Every entry in this file is a machine-learned estimate of what the listed functional would return, not a calculated or measured result. Some random noise has been added.

Using estimated HSE06, we find that the pairwise binding energy for SiGe, ordered as zinc blende (the real alloy is random) containing an interstitial Co atom and the Pt_Si substitutional defect as nearest neighbours (remark: all defects neutral) is 1.6 eV.
Turning to one Li atom in an interstitial position added to a vacancy whose nearest neighbours include two Si in germanium, the estimated HSE06 incremental binding energy (separate cluster and interstitial minus the combined complex, all neutral) amounts to 1.5 eV.
In the case of the defect in germanium made by adding a single Au interstitial to a vacancy decorated with two Zn on adjacent substitutional sites, the sequential binding energy (energy with which the preformed neutral cluster holds one further neutral interstitial) from estimated HSE06 is about 4.32 eV.
If you need the cluster binding energy (isolated neutral vacancy and dopants minus the neutral cluster) for a complex of one vacancy and one Al and three Mg on adjoining lattice sites in silicon, estimated HSE06 gives about 5.81 eV.
Estimated HSE06 puts the binding energy (drop in energy from two distant neutral defects to one neutral pair) for Ta occupying one Si site immediately neighbouring one Hf atom in an interstitial position in SiGe, ordered as zinc blende (the real alloy is random) at 2.0 eV.
Applied to substitutional S on the Si site and W at a site normally held by Ge on neighbouring sites in SiGe, estimated HSE06 gives the pair binding energy (energy of the isolated neutral defects minus that of the neutral pair) as about 2.1 eV.
At the estimated HSE06 level, the total vacancy-dopant binding energy for a dopant-vacancy complex of composition B3BeV in silicon (remark: all defects neutral) is 3.42 eV.
